Machine-learning estimates, not calculations

Compound & Space group & Case & Method & Remark & Result \\
\hline
2H-MoS$_2$ & - & Ta$_{Mo}$-Na$_{Mo}$ associate & ML-predicted HSE06 & - & E$_{bind}$ (energy cost of separating the pair) for neutral pair from neutral constituents 0.36 eV \\
o-HfO$_2$ & Pca2$_1$ & Mn$_{Hf}$-Mg$_{Hf}$ associate & ML-predicted HSE06 & - & E$_{bind}$ (energy cost of separating the pair) for neutral pair from neutral constituents 0.79 eV \\
4H-SiC & - & Pd$_{Si}$-Al$_{Si}$ associate & surrogate HSE06 & - & E$_{bind}$ (energy cost of separating the pair) for Al$_{Si}^{-}$ + Pd$_{Si}^{2-}$ -> (Al$_{Si}$-Pd$_{Si}$)$^{3-}$ -0.83 eV \\
ZnTe & F$\bar{4}$3m & Li$_{i}$-O$_{Te}$ associate & ML-HSE06 & - & E$_{bind}$ (energy cost of separating the pair) for Fermi energy at mid-gap 0.17 eV \\
alpha-quartz SiO$_2$ & P3$_2$21 & vanadium at an interstitial site next to a vacant O site & surrogate HSE06 & shallow levels aren't counted & donor level (+/0) above E$_v$ 5.23 eV \\
rutile GeO2 & P42/mnm & P on O's site next to interstitial Cr & ML-predicted HSE06 & - & E$_{bind}$ (energy cost of separating the pair) for P$_{O}^{5+}$ + Cr$_{i}^{3+}$ -> (P$_{O}$-Cr$_{i}$)$^{8+}$ -2.63 eV \\
beta-Si$_3$N$_4$ & P6$_3$/m & Va$_{Si}$-Fe$_{Si}$ associate & ML-predicted HSE06 & shallow levels aren't counted & transition level (4-/5-) above E$_v$ 4.02 eV \\
AlLaO$_3$ & R$\bar{3}$c & Ta$_{i}$ migration, rhombohedral, 5+ charge state & estimated r²SCAN & - & migration barrier 3.46 eV \\
WS2 & P63/mmc & As migration by the interstitial mechanism, bulk 2H, charge 0 & ML-estimated r²SCAN & - & migration barrier 0.83 eV \\
corundum (Al$_2$O$_3$) & - & Be$_{i}$-Nb$_{Al}$ associate & ML-HSE06 & - & E$_{bind}$ (energy cost of separating the pair) for Nb$_{Al}^{2-}$ + Be$_{i}^{0}$ -> (Nb$_{Al}$-Be$_{i}$)$^{2-}$ 1.61 eV \\
anatase (TiO$_2$) & - & Va$_{Ti}$-Cl$_{O}$ associate & ML-predicted HSE06 & shallow levels aren't counted & transition level (+/-) above E$_v$ 1.88 eV \\
c-Si & - & Se$_{Si}$-Ag$_{Si}$ associate & surrogate HSE06 & shallow levels aren't counted & donor level (+/0) above E$_v$ 0.42 eV \\
bixbyite In2O3 & Ia-3 & La on In's site next to interstitial O & ML-predicted HSE06 & - & E$_{bind}$ (energy cost of separating the pair) for La$_{In}^{0}$ + O$_{i}^{+}$ -> (La$_{In}$-O$_{i}$)$^{+}$ 0.5 eV \\
ZnGaInO$_4$ & P2/m & Nb$_{Zn}$-N$_{O}$ associate, ordered mixed crystal & ML-estimated HSE06 & shallow levels aren't counted & double donor level (2+/+) above E$_v$ 2.7 eV \\
C & Fd$\bar{3}$m & Va$_{C}$-Ge$_{C}$ associate & ML-HSE06 & - & E$_{bind}$ (energy cost of separating the pair) for Ge$_{C}^{0}$ + Va$_{C}^{2-}$ -> (Ge$_{C}$-Va$_{C}$)$^{2-}$ 8.46 eV \\
GaSb & F$\bar{4}$3m & diffusion of the B$_{Ga}$-Va$_{Ga}$ complex, zinc-blende, 1- charge state & ML-predicted HSE06 & - & migration barrier 2.19 eV \\
CaF$_2$ & Fm$\bar{3}$m & S$_{i}$ migration, fluorite-type, neutral charge state & surrogate r²SCAN & - & migration barrier 0.57 eV \\
ordered Hf$_{0.5}$Zr$_{0.5}$O$_2$ & Pc & Va$_{Hf}$-As$_{Zr}$ associate, ordered mixed crystal & ML-HSE06 & shallow levels aren't counted & transition level (5-/7-) above E$_v$ 5.27 eV \\
wurtzite AlN & P63mc & Al on N's site next to Mg on Al's site & ML-HSE06 & - & E$_{bind}$ (energy cost of separating the pair) for Fermi energy at mid-gap 1.65 eV \\
cubic Sc$_2$O$_3$ & Ia$\bar{3}$ & Fe$_{i}$-Co$_{i}$ associate & ML-estimated HSE06 & - & E$_{bind}$ (energy cost of separating the pair) for Co$_{i}^{+}$ + Fe$_{i}^{0}$ -> (Co$_{i}$-Fe$_{i}$)$^{+}$ 0.42 eV \\
ZnSe & F$\bar{4}$3m & diffusion of the Sn$_{Zn}$-Va$_{Zn}$ complex, zinc-blende, neutral charge state & ML-predicted HSE06 & - & migration barrier 1.68 eV \\
h-BN & P6$_3$/mmc & C$_{i}$-Nb$_{B}$ associate & surrogate HSE06 & shallow levels aren't counted & donor level (+/0) below E$_c$ 3.3 eV \\
hexagonal La$_2$O$_3$ & P$\bar{3}$m1 & Sr$_{La}$-P$_{O}$ associate & ML-estimated HSE06 & - & E$_{bind}$ (energy cost of separating the pair) for P$_{O}^{5+}$ + Sr$_{La}^{-}$ -> (P$_{O}$-Sr$_{La}$)$^{4+}$ 1.12 eV \\
alpha-SnO & - & H$_{i}$-N$_{O}$ associate & ML-predicted HSE06 & - & E$_{bind}$ (energy cost of separating the pair) for neutral pair from neutral constituents 1.61 eV \\